The ML-estimated work function of LaSCuN is generally given as 4.73 eV.